# Predictions of a model fitted to DFT for real and hypothetical materials (not first-principles results)

According to ML-DFT-r2SCAN, orthorhombic TiNiRh in No. 74 has a spin polarisation of the current of 0 %.

At the ML-DFT-r2SCAN level, Nb3Ni4Ga2 in P-3m1 shows an optical absorption per unit volume of a small spherical particle in water between 400 and 700 nm of 9.4 μm²/μm³.

At the ML-DFT-r2SCAN level, rhombohedral Y₃ZrPd₄ in No. 166 shows a lightness (L*) of 75.4.

According to ML-DFT-r2SCAN, orthorhombic Be₃WO₆ in No. 61 has a cohesive energy (E_coh) of 6.28 eV atom⁻¹.

At the ML-r²SCAN+rVV10 level, Sb2S2Se in R3m shows a vibrational contribution to the free energy at 600 K of -197 meV atom⁻¹.

At the ML-DFT-r2SCAN level, rhombohedral Zr₂AsO in No. 166 shows a Fermi velocity vF (rms) of 5.06 ×10⁵ m/s.

According to ML-r²SCAN+rVV10, rhombohedral Sr₂NCl in No. 166 has a bandgap pressure coefficient αP of -31 meV/GPa.

According to ML-r²SCAN+rVV10, monoclinic Nb₃SbS₆ in No. 8 has a stiffness matrix element C12 of 30 GPa.

At the ML-r²SCAN with HSE06 band edges level, substitutional Rh on the Zn site in tetragonal SrZnAsF in No. 129 (Δμ at the growth limit of lowest defect ΔHf) (remark: further charges may be stable) shows a formation energy at the VBM for charge state +1 of 0.65 eV.

According to ML-r²SCAN+rVV10, monoclinic FeBi₂Se₄ in No. 12 (temperature: 300 K) has a median lifetime of heat-carrying phonons of 7.0 ps.

At the ML-DFT-r2SCAN level, monoclinic Zn₂Si₂AsP₃ (111̄) in No. 5 (from the bulk band edges) shows an E_vac − E_CBM of 4.04 eV.

According to ML-DFT-r2SCAN, monoclinic Au₃Pt₂Zr₂ in No. 12 has a bandwidth of hyperbolic dispersion of 0.000 eV.